At the ML-r²SCAN level, Ni14NbIr [Cmmm] shows an atomization energy per atom with SOC of 4.85 eV per atom.
At the ML-r²SCAN level, Nb2V3Ge [R-3m] shows an atomization energy per atom with SOC of 5.33 eV per atom.
According to ML-r²SCAN, BaAu2Ga2 [No. 139] has an atomization energy per atom with SOC of 3.58 eV per atom.
At the ML-r²SCAN level, Pt5CuSi [No. 123] shows an atomization energy per atom with SOC of 5.26 eV per atom.
According to ML-r²SCAN+rVV10, Th8Si3AsTe4 [No. 166] has an atomization energy per atom with SOC of 5.84 eV per atom.
According to ML-r²SCAN, Pt4Zn11Al [No. 139] has an atomization energy per atom with SOC of 2.95 eV per atom.
At the ML-r²SCAN level, Ti6ZnSn [No. 164] shows an atomization energy per atom with SOC of 4.22 eV per atom.
According to ML-r²SCAN, SbPd2Te [No. 194] has an atomization energy per atom with SOC of 3.54 eV per atom.
According to ML-r²SCAN, Ta16PdAu7N4O4 [Pm] has an atomization energy per atom with SOC of 6.62 eV per atom.
According to ML-r²SCAN+rVV10, RbTl2BrF2 [No. 11] has an atomization energy per atom with SOC of 3.11 eV per atom.
At the ML-r²SCAN level, Nb2SnB2 [Cmmm] shows an atomization energy per atom with SOC of 6.21 eV per atom.
According to ML-r²SCAN, La2Co2SnC [No. 71] has an atomization energy per atom with SOC of 4.99 eV per atom.